Surrogate-model predictions

formula  functional  remark  result
V(110) on Ti-terminated TiB2(0001)  ML-estimated r2SCAN+rVV10  this method has passed no lab check, and failed one on pairs that react  separation work 4.86 J/m²
tetragonal TiAl(110) deposited on cubic SrTiO3(100)  ML-estimated r2SCAN+rVV10  this method failed a lab check: work of separation  ideal work of separation (W_sep) 2.38 J/m²
cubic Pd3Sn(100) deposited on cubic LaPd3(110)  ML-estimated r2SCAN+rVV10  -  ideal work of separation (W_sep) 3.14 J/m²
antifluorite Rh2P(110) deposited on tetragonal Zr3Te(110)  ML-estimated r2SCAN+rVV10  -  ideal work of separation (W_sep) 4.89 J/m²
tetragonal CrO2(110) deposited on cubic ScPt3(110)  ML-estimated r2SCAN+rVV10  -  ideal work of separation (W_sep) 2.39 J/m²
inverse perovskite Ti3InN(111) deposited on cubic NaBr(110)  ML-estimated r2SCAN+rVV10  this method failed a lab check: work of separation  ideal work of separation (W_sep) 0.66 J/m²
CrSi2-type NbGe2(10-10) deposited on antifluorite Ir2P(110)  ML-estimated r2SCAN+rVV10  -  ideal work of separation (W_sep) 3.36 J/m²
Fe2P-type Pd2Si(0001) deposited on 4H SiC(11-20)  ML-estimated r2SCAN+rVV10  this method failed a lab check: work of separation  ideal work of separation (W_sep) 2.71 J/m²
CsCl-type HoRh(100) deposited on tetragonal Nb3B2(111)  ML-estimated r2SCAN+rVV10  -  ideal work of separation (W_sep) 4.69 J/m²
P63/mmc LiO(0001) on Fm-3m NaF(100)  ML-estimated r2SCAN+rVV10  -  ideal work of separation (W_sep) 0.74 J/m²
orthorhombic Pd2B(110) deposited on tetragonal MgH2(100)  ML-estimated r2SCAN+rVV10  this method failed a lab check: work of separation  ideal work of separation (W_sep) 1.41 J/m²
cubic ScAl3(100) deposited on tetragonal FePt(100)  ML-estimated r2SCAN+rVV10  -  ideal work of separation (W_sep) 4.11 J/m²
cubic AgCl(100) deposited on TiO2(112) [I41/amd]  ML-estimated r2SCAN+rVV10  -  ideal work of separation (W_sep) 0.62 J/m²
Cmcm CaAg(010) on Fm-3m Na2Se(111)  ML-estimated r2SCAN+rVV10  this method failed a lab check: work of separation  ideal work of separation (W_sep) 0.57 J/m²
hexagonal Cr2AlC(10-10) deposited on face-centered cubic Au(100)  ML-estimated r2SCAN+rVV10  -  ideal work of separation (W_sep) 2.02 J/m²
CsCl-type HoMg(100) deposited on α-Ti3AlC2(0001)  ML-estimated r2SCAN+rVV10  -  ideal work of separation (W_sep) 2.9 J/m²
face-centered cubic Au(111) deposited on cubic NaCl(100)  ML-estimated r2SCAN+rVV10  this method failed a lab check: work of separation  ideal work of separation (W_sep) 0.41 J/m²
3C-Ag(110) deposited on tetragonal InBi(102)  ML-estimated r2SCAN+rVV10  -  ideal work of separation (W_sep) 1.3 J/m²
tetragonal TiAl3(001) deposited on orthorhombic Pd3Te2(010)  ML-estimated r2SCAN+rVV10  -  ideal work of separation (W_sep) 3.32 J/m²
hexagonal ZrB2(10-11) deposited on Mn5Si3-type Ti5Si3(10-11)  ML-estimated r2SCAN+rVV10  -  ideal work of separation (W_sep) 3.61 J/m²
B35 CoSn(0001) deposited on hexagonal BeO(0001)A  ML-estimated r2SCAN+rVV10  this method failed a lab check: work of separation  ideal work of separation (W_sep) 2.51 J/m²
Im-3m W(100) on F-43m ThNiSn(110)  ML-estimated r2SCAN+rVV10  this method failed a lab check: work of separation  ideal work of separation (W_sep) 3.67 J/m²
A15 W(110) deposited on cubic Rb2PbCl6(110)  ML-estimated r2SCAN+rVV10  this method failed a lab check: work of separation  ideal work of separation (W_sep) 1.96 J/m²
tetragonal Hf2Si(211) deposited on cubic Sc3InN(111)  ML-estimated r2SCAN+rVV10  -  ideal work of separation (W_sep) 3.05 J/m²
cubic Cu3NbS4(110) deposited on rhombohedral RbDyO2(10-14)  ML-estimated r2SCAN+rVV10  -  ideal work of separation (W_sep) 0.91 J/m²
hexagonal Pt2B(0001) deposited on full-Heusler Co2FeAl(111)  ML-estimated r2SCAN+rVV10  -  ideal work of separation (W_sep) 4.18 J/m²
tetragonal Bi2O2Te(103) deposited on tetragonal BaZrN2(001)  ML-estimated r2SCAN+rVV10  -  ideal work of separation (W_sep) 0.88 J/m²
skutterudite IrAs3(110) deposited on cubic PbS(110)  ML-estimated r2SCAN+rVV10  -  ideal work of separation (W_sep) 1.22 J/m²
Pnma NiGe(001) on Fm-3m Rb2TeCl6(100)  ML-estimated r2SCAN+rVV10  this method failed a lab check: work of separation  ideal work of separation (W_sep) 0.28 J/m²
Pm-3m RbHgF3(100) on I4/mmm XeF2(101)  ML-estimated r2SCAN+rVV10  -  ideal work of separation (W_sep) 0.34 J/m²
orthorhombic PtO2(100) deposited on tetragonal MgH2(110)  ML-estimated r2SCAN+rVV10  -  ideal work of separation (W_sep) 3.35 J/m²
Im-3m Na(110) on Pm-3m LaPd3(110)  ML-estimated r2SCAN+rVV10  -  ideal work of separation (W_sep) 1.69 J/m²